Formula; Symmetry; System; Method; Ionization potential (IP) [eV]
Sr2CaCu2HgO6; P4/mmm; (103) surface, from the bulk band edges; ML-DFT-HSE06; 4.9
AgSbSeO₆; P312; (0001) surface, from the bulk band edges; ML-DFT-HSE06; 6.3
C₇H₄BrNO₃; P2₁/c; (011) surface, from the bulk band edges; ML-DFT-r2SCAN; 6.2
C₂H₄CuBr₈O₂; P-1; (100) surface, from the bulk band edges; ML-DFT-HSE06; 7.2
Br₃Ir; Pm-3m; (100) surface, from the bulk band edges; ML-DFT-r2SCAN; 6.3
lanthanum calcium palladium fluoride (LaCaPdF₆); P-31c; (10-12) surface, from the bulk band edges; ML-r2SCAN+U; 5.6
NaLi12IrPdRuO12; R-3; (0001) surface, from the bulk band edges; ML-DFT-r2SCAN; 2.5
Zn₁₅SiSe₆S₁₀; P-1; (010) surface, from the bulk band edges; ML-r2SCAN+rVV10; 5.0